Machine-learning estimates, not calculations

Formula  Symmetry  System  Theory  Result
wurtzite AlN  P63mc  vacancy of Al next to interstitial Cl  surrogate hybrid DFT (HSE06)  binding energy E_b (energy released on pairing) for V_Al (q = -1) + Clᵢ (q = +1) → (V_Al–Clᵢ) (q = 0) 3.82 eV
baddeleyite-type HfO₂  -  pair made of arsenic incorporated on the oxygen sublattice and tantalum incorporated on the hafnium sublattice  estimated hybrid DFT (HSE06)  binding energy E_b (energy released on pairing) for neutral defects 2.91 eV
cubic Sc₂O₃  Ia-3, cubic  pair made of iodine incorporated on the oxygen sublattice and beryllium at an interstitial site  estimated hybrid DFT (HSE06)  binding energy E_b (energy released on pairing) for I_O (q = +1) + Beᵢ (q = 0) → (I_O–Beᵢ) (q = +1) 0.59 eV
wurtzite GaN  P6₃mc, hexagonal  pair made of arsenic incorporated on the gallium sublattice and a nitrogen monovacancy  ML-estimated hybrid DFT (HSE06)  binding energy E_b (energy released on pairing) for As_Ga (q = 0) + V_N (q = +1) → (As_Ga–V_N) (q = +1) 1.6 eV
monoclinic ZrO₂  -  pair made of tungsten incorporated on the zirconium sublattice and iron at an interstitial site  ML-hybrid DFT (HSE06)  binding energy E_b (energy released on pairing) for W_Zr (q = 0) + Feᵢ (q = +1) → (W_Zr–Feᵢ) (q = +1) 0.38 eV
α-quartz SiO₂  -  pair made of arsenic incorporated on the oxygen sublattice and vanadium at an interstitial site  ML-hybrid DFT (HSE06)  binding energy E_b (energy released on pairing) for As_O (q = +1) + vanadiumᵢ (q = +2) → (As_O–vanadiumᵢ) (q = +3) -0.41 eV
zinc-blende SiGe  F-43m  Li on Si's site next to interstitial Li, an ordered alloy  ML-estimated hybrid DFT (HSE06)  binding energy E_b (energy released on pairing) for Li_Si (q = -2) + Liᵢ (q = +1) → (Li_Si–Liᵢ) (q = -1) 1.13 eV
Hf1 O4 Zr1  Pc, monoclinic  pair made of arsenic incorporated on the zirconium sublattice and lanthanum incorporated on the hafnium sublattice, ordered mixed crystal  surrogate hybrid DFT (HSE06)  binding energy E_b (energy released on pairing) for As_Zr (q = -3) + La_Hf (q = -1) → (As_Zr–La_Hf) (q = -4) 0.02 eV
4H-SiC  -  pair made of phosphorus incorporated on the carbon sublattice and tellurium incorporated on the carbon sublattice  surrogate hybrid DFT (HSE06)  binding energy E_b (energy released on pairing) for E_F at midgap -0.91 eV
theta-Al₂O₃  C2/m, monoclinic  pair made of fluorine incorporated on the oxygen sublattice and germanium incorporated on the aluminum sublattice  estimated hybrid DFT (HSE06)  binding energy E_b (energy released on pairing) for F_O (q = -1) + Ge_Al (q = -1) → (F_O–Ge_Al) (q = -2) 1.29 eV
Si-I  -  pair made of nickel at an interstitial site and a silicon self-interstitial  ML-hybrid DFT (HSE06)  binding energy E_b (energy released on pairing) for Niᵢ (q = 0) + Siᵢ (q = +2) → (Niᵢ–Siᵢ) (q = +2) 0.45 eV
Ga1 In1 O4 Zn1  P2/m, monoclinic  pair made of hafnium incorporated on the indium sublattice and niobium incorporated on the zinc sublattice, ordered mixed crystal  ML-estimated hybrid DFT (HSE06)  binding energy E_b (energy released on pairing) for Hf_In (q = +1) + Nb_Zn (q = +2) → (Hf_In–Nb_Zn) (q = +3) -0.38 eV